Surrogate-model predictions

crystal, symmetry, system, theory, remark, result
α-Al2O3, -, Ge replacing an Al atom beside a Be_Al substitution, ML-HSE06, shallow levels aren't counted, E(0/-2) − E_VBM 6.08 eV
m-ZrO2, -, Cu_i-F_i pair, surrogate HSE06, shallow levels aren't counted, (0/-2) level measured from the valence band maximum 4.81 eV
wurtzite aluminum nitride, P6₃mc, complex formed by Al-site W and an interstitial vanadium atom, ML-estimated hybrid DFT (HSE06), shallow levels aren't counted, (2+/+) thermodynamic transition level above the valence band edge 3 eV
monoclinic HfO2, -, interstitial Cu next to interstitial Cu, ML-predicted HSE06, shallow levels aren't counted, thermodynamic charge transition level (+4/+3) from the valence band 1.85 eV
4H-SiC, P63mc, "Pd on Si's site next to vanadium (V, which isn't a vacancy) on Si's site", estimated HSE06, shallow levels aren't counted, (2-/3-) triple acceptor level above the valence band 2.99 eV
zinc-blende CdTe, F-43m, interstitial Na beside a F atom occupying a Te site, ML-predicted HSE06, shallow levels aren't counted, thermodynamic +2/0 level above the valence band 1.06 eV
α-quartz SiO2, -, Li atom at an interstitial site beside an O vacancy, surrogate HSE06, shallow levels aren't counted, ε(+1/0) above the valence band maximum 5.91 eV
HfZrO4, Pc, "Ca on Hf's site next to W on Hf's site, an ordered alloy", estimated HSE06, shallow levels aren't counted, transition level above valence band (-2/-3) 5.01 eV
rock-salt MgO, -, Co interstitial paired with a Fe atom at an interstitial site, ML-HSE06, shallow levels aren't counted, ε(+6/+5) above the valence band maximum 0.2 eV
zinc-blende GaAs, -, Sn at a site normally held by Ga adjacent to the Zr-on-Ga substitution, estimated HSE06, shallow levels aren't counted, +2/0 level relative to the VBM 1.34 eV
zinc-blende InP, F-43m, nearest-neighbor pair of scandium at an indium site and an arsenic atom occupying an indium site, ML-estimated HSE06, shallow levels aren't counted, thermodynamic +1/0 level above the valence band 0.86 eV
bixbyite In2O3, -, Mo in place of one In atom beside Li in place of one In atom, ML-predicted HSE06, shallow levels aren't counted, thermodynamic +2/+1 level above the valence band 0.29 eV
cubic CeO2, -, N on O's site next to Y on Ce's site, estimated HSE06, shallow levels aren't counted, location of ε(-1/-2) above the valence band edge 1.93 eV
bulk hexagonal BN, -, Li_B-O_N pair, ML-HSE06, shallow levels aren't counted, energy of the +1/0 transition above the valence band top 0.66 eV
germanium, -, nearest-neighbor pair of tellurium substituting for germanium and a sulfur atom occupying a germanium site, ML-predicted HSE06, shallow levels aren't counted, transition level above valence band (+2/0) 0.65 eV
β-Si3N4, -, I on N's site next to interstitial C, ML-predicted HSE06, shallow levels aren't counted, location of ε(+4/+3) above the valence band edge 0 eV